Estimated by a model fitted to DFT

estimated r2SCAN+rVV10 predicts that the Sr2Ru3O10(10-1) [C2/m]/PbClF(001) [P4/nmm] interface (remark: this method failed a lab check: work of separation) has a work of separation per unit area of 0.54 J m⁻².

estimated r2SCAN+rVV10 predicts that the GaPO4(0001) [P3121]/IrF3(0001) [R-3c] interface has a work of separation per unit area of 1.95 J m⁻².

estimated r2SCAN+rVV10 gives a film of Ce(001) on B-terminated YB2(0001) (aluminium diboride type) (remark: this method has passed no lab check, and failed one on pairs that react) an interface separation energy of 5.86 J m⁻².

estimated r2SCAN+rVV10 predicts that the RbDyS2(0001) [R-3m]/AlPO4(0001) [P3121] interface has a work of separation per unit area of 0.58 J m⁻².

estimated r2SCAN+rVV10 predicts that the W(110) [Im-3m]/KO(010) [Cmce] interface (remark: this method failed a lab check: work of separation) has a work of separation per unit area of 0.51 J m⁻².

estimated r2SCAN+rVV10 predicts that I41/amd Sn(100) on Cmcm Zr3AlN(021) has a work of separation per unit area of 2.62 J m⁻².

estimated r2SCAN+rVV10 gives the Be(10-11) [P63/mmc]/CaCl2(010) [Pnnm] interface (remark: this method failed a lab check: work of separation) a work of separation per unit area of 0.45 J m⁻².

estimated r2SCAN+rVV10 predicts that the Gd3NbO7(010) [Cmcm]/Ge2ON2(110) [Cmc21] interface has a work of separation per unit area of 1.6 J m⁻².

estimated r2SCAN+rVV10 gives the Ba4As2O(001) [I4/mmm]/AgTcO4(001) [I41/a] interface a work of separation per unit area of 0.84 J m⁻².

estimated r2SCAN+rVV10 predicts that a film of Hf(0001) on Al-terminated Ti2AlC(0001) (211 MAX type) (remark: this method has passed no lab check, and failed one on pairs that react) has an interface separation energy of 3.53 J m⁻².

estimated r2SCAN+rVV10 gives the NbB2(11-20) [P6/mmm]/TaO2(100) [P42/mnm] interface a work of separation per unit area of 1.69 J m⁻².

estimated r2SCAN+rVV10 gives the YAlO3(100) [Pnma]/ZnS(110) [F-43m] interface a work of separation per unit area of 1.5 J m⁻².

estimated r2SCAN+rVV10 gives the LaPd3(110) [Pm-3m]/Ti3Al(20-21) [P63/mmc] interface a work of separation per unit area of 3.81 J m⁻².

estimated r2SCAN+rVV10 predicts that the ZnGa2O4(100) [Fd-3m]/Cu2ZnGeTe4(001) [I-4] interface has a work of separation per unit area of 0.89 J m⁻².

estimated r2SCAN+rVV10 gives the MgB7(010) [Imma]/LaScO3(001) [Pnma] interface a work of separation per unit area of 2.18 J m⁻².

estimated r2SCAN+rVV10 gives the Cr3C2(001) [Pnma]/BaTiO3(010) [Amm2] interface (remark: this method failed a lab check: work of separation) a work of separation per unit area of 1.64 J m⁻².